Formula	Space group	Case	Theory	Remark	Result
Bi	R-3m	isolated Sn impurity	ML-r2SCAN+rVV10	-	solution energy referenced to the solute's elemental chemical potential 0.24 eV
face-centered tetragonal In	-	isolated Ir impurity	ML-r²SCAN	-	solution energy referenced to the solute's elemental chemical potential 0.75 eV
YRh12B6	R-3m	-	ML-r²SCAN	-	ΔHf -0.46 eV/atom
PbHf0.75Sn0.25O3/LaSc0.5Lu0.5O3 on Ba0.5Pb0.5Sn0.5Ti0.5O3(001)	-	-	an ML model of a dielectric-dependent hybrid + SOC	this method failed a lab check	VBM of the first layer relative to the second layer 0.28 eV
In3SbAs2	P4/mmm	-	ML-r2SCAN+rVV10	-	predicted bandgap 0.00 eV
BaLa2NbAs4	Cmcm	-	ML-HSE06	-	predicted bandgap 0.00 eV
Tl4GaI5	I4	at 300 K	ML-r2SCAN+rVV10	-	phonon thermal conductivity of the isotopically pure crystal 0.39 W/mK
(011) Na6TeO6 surface	P2_1/c	-	ML-r²SCAN	-	DFT-r2SCAN H2O adsorption energy -1.10 eV
Ca3B2N4	Pnnm	Se_{N}	ML-r2SCAN with HSE06 band edges	further charges may be stable	(+/0) charge transition level above the VBM 2.72 eV
interface between VN and CdZnTe2(001)	-	-	ML-r²SCAN	-	interface energy E_int 0.72 J/m²
4H-SiC–a-Ca0.6Sc0.4O1.2 interface	-	-	ML-r2SCAN with hybrid band edges	a learned potential made the glass; this method failed a lab check	electron barrier height -0.06 eV
Ca2Au3Al	Cm	-	ML-r²SCAN	-	predicted bandgap 0.00 eV